Machine-learning estimates, not calculations

When Y on Hf's site next to interstitial Fe in ferroelectric orthorhombic HfO2 is calculated with estimated HSE06, the pair binding energy (Y_Hf(-1) + Fe_i(0) → Y_Hf–Fe_i(-1)) is 0.18 eV.
When the Y_C-V_Si pair in 4H-SiC is calculated with ML-estimated HSE06, the binding energy (attraction positive) for Y_C(+2) + v_Si(0) → Y_C–v_Si(+2) is 5.34 eV.
We ran ML-predicted HSE06 on Li at an interstitial site adjacent to a single As atom replacing C in cubic diamond (C) (remark: shallow levels aren't counted) and found that its transition level above valence band (+1/0) is 2.81 eV.
When a complex of beryllium on the indium site and a W_In substitution in bixbyite In2O3 in Ia-3 is calculated with ML-predicted HSE06, the binding energy of the +2 complex is 1.45 eV.
We ran ML-predicted HSE06 on Y in place of one Si atom beside a Fe_Si substitution in zircon, ZrSiO4 and found that its binding energy (positive if they attract) (Fe_Si(+1) + Y_Si(+1) → Fe_Si–Y_Si(+2)) is 0.23 eV.
When Sn on Y's site next to interstitial F in bixbyite Y2O3 is calculated with surrogate HSE06 (remark: shallow levels aren't counted), the ε(0/-2) referenced to the valence band edge is 4.17 eV.
We ran ML-r2SCAN on Nb atom at an interstitial site in charge state +3 in ZnS (zinc-blende) and found that its diffusion barrier is 1.28 eV.
When the Zr interstitial [0] in rhombohedral YOF is calculated with ML-predicted r2SCAN, the migration barrier is 1.74 eV.
When Pd hopping via vacancies in Si in Fd-3m (diamond-cubic, on Si's site, paired with a vacancy of Si, charge 0) is calculated with ML-predicted HSE06, the kinetic barrier to long-range diffusion is 1.32 eV.
We ran surrogate r2SCAN on Fe_Ga bound to a nearest-neighbour Ga vacancy in the -2 charge state in GaN (wurtzite) and found that its rate-limiting migration barrier is 2.15 eV.
We ran ML-predicted HSE06 on an extra, interstitial Ni atom beside the Al vacancy in theta-Al2O3 in C2/m (remark: shallow levels aren't counted) and found that its transition level for 0/-1 relative to the VBM is 2.58 eV.
We ran ML-estimated HSE06 on a complex of Cu substituting for Zn and the N interstitial at nearest-neighbour separation in wurtzite ZnO in P63mc and found that its E_B (neutral) is 0.64 eV.
We ran ML-estimated HSE06 on a single C atom replacing S with one F atom in place of a host S atom as its nearest neighbour in bulk 2H-WS2 (remark: shallow levels aren't counted) and found that its depth of the 0/-1 level below the CBM is 0.96 eV.
When S on the N site paired with an Al_i interstitial in wurtzite AlN in P63mc is calculated with ML-estimated HSE06 (remark: shallow levels aren't counted), the E(+1/0) − E_VBM is 4.38 eV.
We ran estimated HSE06 on the Ge_La substitutional defect and Se on the O sublattice side by side in hexagonal La2O3 (remark: shallow levels aren't counted) and found that its position of the +3/+1 level above the VBM is 1.54 eV.
We ran ML-HSE06 on aluminum replacing a zirconium atom next to interstitial nitrogen in monoclinic ZrO2 in P21/c and found that its association energy for Al_Zr(-1) + N_i(+3) → Al_Zr–N_i(+2) is 2.54 eV.
We ran ML-HSE06 on Be on Ga's site next to In on Ga's site in zinc-blende GaAs and found that its neutral-state association energy is 0.02 eV.
We ran surrogate r2SCAN on Ru on Ge moving with a neighbouring V_Ge in charge state 0 in germanium and found that its rate-limiting migration barrier is 1.51 eV.
We ran ML-HSE06 on a nearest-neighbor pair of an extra, interstitial Ni atom and Hf substituting for In in zinc-blende InP and found that its binding energy (attraction positive) for Hf_In(+1) + Ni_i(+1) → Hf_In–Ni_i(+2) is -0.29 eV.
When C on the O sublattice directly beside the Cl_O substitutional defect in rutile SnO2 is calculated with estimated HSE06, the charge-conserving binding energy for C_O(-1) + Cl_O(+1) → C_O–Cl_O(0) is 0.71 eV.
We ran surrogate r2SCAN on As_Nb–V_Nb pair in Nb in Im-3m (bcc) and found that its migration barrier is 1.09 eV.
When the complex formed by vanadium in an interstitial position and a Na dopant on a Si site in alpha-quartz silicon dioxide in P3_221 is calculated with ML-estimated HSE, the pair binding energy (Na_Si (q = -2) + vanadium_i (q = +2) ⇌ (Na_Si-vanadium_i) (q = 0), energy cost of separating the pair) is 4.64 eV.
When a single Lu atom replacing Ge adjacent to the S_O substitutional defect in quartz-type GeO2 is calculated with surrogate HSE06 (remark: shallow levels aren't counted), the +1/0 thermodynamic level (from VBM) is 2.44 eV.
We ran ML-r2SCAN on migration of interstitial Ru in Si2N2O in Cmc21 (orthorhombic, charge +2) and found that its migration energy is 0.88 eV.
When iron on the silicon site next to interstitial oxygen in β-Si3N4 is calculated with surrogate HSE06, the association energy for Fe_Si(-1) + O_i(-1) → Fe_Si–O_i(-2) is 0.27 eV.
When Cu at a site normally held by Hf and Al on the Hf sublattice on neighbouring sites in Hf0.5Zr0.5O2 in hafnia's polar orthorhombic form, with Hf and Zr in alternate (001) planes is calculated with ML-estimated HSE06 (remark: shallow levels aren't counted), the energy of the -1/-2 transition above the valence band top is 1.58 eV.
We ran estimated HSE06 on Nb substituting for B immediately neighbouring substitutional Nb on the B site in hexagonal BN and found that its E_B (neutral) is 1.4 eV.
When Fe at a Ga site paired with a Co_i interstitial in beta-Ga2O3 is calculated with estimated HSE06, the neutral complex dissociation energy is 1.14 eV.
We ran ML-HSE06 on Al substituting for Mg with the Se_O substitutional defect as its nearest neighbour in MgO in Fm-3m and found that its binding energy of the pair in charge state +3 is -0.59 eV.
We ran ML-estimated HSE06 on Au atom at an interstitial site in charge state +2 in anatase TiO2 and found that its migration energy is 1.44 eV.
When one Fe atom in place of a host Ti atom adjacent to C occupying one Ti site in tetragonal SrTiO3 is calculated with ML-predicted HSE06 (remark: shallow levels aren't counted), the +3/+2 thermodynamic level (from VBM) is 0.42 eV.
We ran ML-estimated HSE06 on the Mg_Zn-Ni_i pair in zinc-blende ZnSe and found that its binding energy (positive if they attract) (Fermi level at the conduction band's bottom) is 0.15 eV.